Learned estimates of DFT results

Calculations on crystalline Pb3Mg on a-HfSiO4 with ML-r2SCAN (remark: a learned potential made the glass) yield an unrelaxed work of adhesion of 0.63 J m-2.
Calculations on CdHf on a-ZrO2 with ML-r2SCAN (remark: a learned potential made the glass) yield an unrelaxed work of adhesion of 2.24 J m-2.
Calculations on largely disordered CaMo on a-ZrO2 with ML-r2SCAN (remark: a learned potential made the glass) yield an unrelaxed work of adhesion of 3.84 J m-2.
With ML-r2SCAN, we obtain for crystalline W3Rh on a-Al2O3 (remark: a learned potential made the glass) an unrelaxed work of adhesion of 2.47 J m-2.
Calculations on Ti3Si on a-ZrO2 with ML-r2SCAN (remark: a learned potential made the glass) yield an unrelaxed work of adhesion of 3.94 J m-2.
Calculations on Co3Ta on a-HfO2 with ML-r2SCAN (remark: a learned potential made the glass) yield an unrelaxed work of adhesion of 2.73 J m-2.
With ML-r2SCAN, we obtain for IrW on amorphous SiO2 (remark: a learned potential made the glass) an unrelaxed work of adhesion of 1.23 J m-2.
With ML-r2SCAN, we obtain for crystalline Cd on a-HfO2 (remark: a learned potential made the glass) an unrelaxed work of adhesion of 0.39 J m-2.
Calculations on Ca3Ti on a-HfO2, with 4.5 interfacial O atoms per nm² with ML-r2SCAN (remark: a learned potential made the glass) yield an unrelaxed work of adhesion of 3.26 J m-2.
Calculations on crystalline CuZrN2 on a-HfO2 with ML-r2SCAN (remark: a learned potential made the glass) yield an unrelaxed work of adhesion of 2.24 J m-2.
With ML-r2SCAN, we obtain for crystalline CuWC2 on a-HfO2 (remark: a learned potential made the glass) an unrelaxed work of adhesion of 1.48 J m-2.
Calculations on largely disordered TlOs on amorphous HfO2 with 4.5 O/nm² between them with ML-r2SCAN (remark: a learned potential made the glass) yield an unrelaxed work of adhesion of 1.80 J m-2.
Calculations on Pt3Sn on amorphous Al2O3 with ML-r2SCAN (remark: a learned potential made the glass) yield an unrelaxed work of adhesion of 0.91 J m-2.
Calculations on crystalline W3Al on amorphous HfSiO4 with ML-r2SCAN (remark: a learned potential made the glass) yield an unrelaxed work of adhesion of 1.84 J m-2.
Calculations on LaV on a-Al2O3 with ML-r2SCAN (remark: a learned potential made the glass) yield an unrelaxed work of adhesion of 2.90 J m-2.
Calculations on crystalline NbPtN2 on a-ZrO2 with ML-r2SCAN (remark: a learned potential made the glass) yield an unrelaxed work of adhesion of 2.20 J m-2.
With ML-r2SCAN, we obtain for largely disordered IrSc on a-Al2O3, with 7 interfacial O atoms per nm² (remark: a learned potential made the glass) an unrelaxed work of adhesion of 3.45 J m-2.
Calculations on CoPb on a-HfO2 with ML-r2SCAN (remark: a learned potential made the glass) yield an unrelaxed work of adhesion of 0.19 J m-2.
Calculations on Ca3Ta on a-HfSiO4, with 2 interfacial O atoms per nm² with ML-r2SCAN (remark: a learned potential made the glass) yield an unrelaxed work of adhesion of 2.72 J m-2.
Calculations on Y3Nb on amorphous Al2O3 with 7 O/nm² between them with ML-r2SCAN (remark: a learned potential made the glass) yield an unrelaxed work of adhesion of 2.91 J m-2.
With ML-r2SCAN, we obtain for Nb3Zn on amorphous Al2O3 (remark: a learned potential made the glass) an unrelaxed work of adhesion of 1.75 J m-2.
Calculations on Be3Tl on a-HfO2, with 2 interfacial O atoms per nm² with ML-r2SCAN (remark: a learned potential made the glass) yield an unrelaxed work of adhesion of 3.17 J m-2.
With ML-r2SCAN, we obtain for Sb3Hf on a-ZrO2, with 2 interfacial O atoms per nm² (remark: a learned potential made the glass) an unrelaxed work of adhesion of 2.44 J m-2.
Calculations on Mg3Sb on a-HfO2 with ML-r2SCAN (remark: a learned potential made the glass) yield an unrelaxed work of adhesion of 1.95 J m-2.